crystal, functional, remark, electron injection barrier [eV]
Ta2AlC/β-Ga2O3(100) Schottky contact, ML-r2SCAN with HSE06 band edges, this method failed a lab check, 0.10